IrRb2F6(10-10) slab (P-3m1), from the bulk band edges by ML-HSE06 hybrid DFT => ionization energy 6.0 eV
NbBi6O8Cl7(100) slab (P21/m), from the bulk band edges by ML-r2SCAN meta-GGA => ionization energy 7.5 eV
Ra2Y2O5 (P21/m), (112) surface, from the bulk band edges by ML-r2SCAN meta-GGA => ionization energy 4.0 eV
CaNiOs2O6(10-14) slab (R-3), from the bulk band edges by ML-r2SCAN+U => ionization energy 5.0 eV
Tutton salt Cs2Mn(SO4)2·6H2O(10-2) slab, from the bulk band edges by ML-HSE06 hybrid DFT => ionization energy 6.0 eV
double perovskite WMgGdNaO6(11-1) slab, from the bulk band edges by ML-HSE06 hybrid DFT => ionization energy 7.6 eV
AlCuP2S6(001) slab (C2), from the bulk band edges by ML-HSE06 hybrid DFT => ionization energy 6.5 eV
CdAg4P12(001) slab (Pbcn), from the bulk band edges by ML-HSE06 hybrid DFT => ionization energy 5.1 eV
Sr3BaS8(320) slab (Pbam), from the bulk band edges by ML-r2SCAN+rVV10 => ionization energy 4.3 eV
MoK2O4(100) slab (Pnma), from the bulk band edges by ML-r2SCAN meta-GGA => ionization energy 6.1 eV
K3RbCs2Br6(001) slab (C2/m), from the bulk band edges by ML-r2SCAN+rVV10 => ionization energy 5.7 eV
PbGeO4(121) slab (I-4), from the bulk band edges by ML-r2SCAN meta-GGA => ionization energy 8.8 eV
In2BeSe4(101) slab (I-4), from the bulk band edges by ML-r2SCAN+rVV10 => ionization energy 6.3 eV
In7BTe2P6(001) slab (P-4m2), from the bulk band edges by ML-HSE06 hybrid DFT => ionization energy 5.1 eV
SiO2(01-12) slab (P3121), from the bulk band edges by ML-HSE06 hybrid DFT => ionization energy 10.0 eV
Ga4Bi2SrO10(010) slab (P-1), from the bulk band edges by ML-r2SCAN meta-GGA => ionization energy 6.3 eV